Machine-learning estimates

Calculations on cubic Hf$_{3}$Bi$_{3}$SbPd$_{4}$ in No. 215 with ML-r2SCAN yield an electron effective mass of 0.4 m0. Calculations on monoclinic Ba$_{2}$AsP$_{3}$F$_{24}$ in No. 4 with ML-r2SCAN+rVV10 yield an electron effective mass of 10 m0. With ML-r2SCAN, we obtain for orthorhombic RbBaCl$_{3}$ in No. 62 an optical dielectric constant calculated with r2SCAN of 2.5. Calculations on triclinic Ca$_{2}$S$_{2}$O$_{7}$·2H$_{2}$O in No. 2 with ML-r2SCAN+rVV10 yield a predicted electronic band gap of 6.5 eV. With ML-r2SCAN on a learned potential's paths, we obtain for vacancy-mediated nitrogen self-diffusion in trigonal ZrW$_{2}$N$_{4}$ in No. 162 (path: the easiest) a migration barrier E$_{m}$ of 2.8 eV. With ML-r2SCAN+rVV10, we obtain for amorphous Al93Hf7 oxynitride with 50% N (remark: a learned potential made the glass) a Young's modulus E of 196 GPa. Calculations on 1L HfSe$_{2}$ supported on Ir(110) with ML-r2SCAN+rVV10 with HSE06 band edges (remark: this method failed a lab check) yield an n-type Schottky barrier height of 0.4 eV. Calculations on tetragonal TiNbZn$_{2}$Ga$_{2}$Fe$_{2}$ in No. 139 with ML-r2SCAN yield a Drude plasma frequency of 3.0 eV. With ML-r2SCAN, we obtain for the Sb$_{3}$Ti–a-HfO$_{2}$ interface (remark: a learned potential made the glass; this method failed a lab check) an effective work function (EWF) of 4.3 eV. With ML-r2SCAN, we obtain for a (0001) slab of trigonal Sr$_{4}$Ta$_{2}$O$_{9}$ in No. 165 an ionization potential of 3.0 eV. With ML-r2SCAN, we obtain for orthorhombic NaY$_{2}$S$_{3}$ in No. 71 a B$_{0}$ of 70 GPa. Calculations on monoclinic Ti$_{4}$Ir$_{3}$ in No. 12 with ML-r2SCAN yield a predicted electronic band gap of 0.0 eV. Calculations on a neutral Se vacancy in LiAcLaHSe3 in P63/mmc (Se-rich) with ML-r2SCAN+rVV10 yield an energy of formation of 4.4 eV. Calculations on triclinic MgAl$_{2}$Zn$_{3}$TeS$_{6}$ in No. 2 with ML-r2SCAN yield an optical dielectric constant calculated with r2SCAN of 5.0. Calculations on Ca3Ni4Ga7 in C2/m with ML-r2SCAN yield a Drude plasma frequency of 3.7 eV. With ML-r2SCAN+rVV10 with HSE06 band edges, we obtain for Ag on Al's site in Sr2AlGeP in P21/m (in the growth that favours it most) (remark: further charges may be stable) a defect formation energy at mid-gap of 1.5 eV.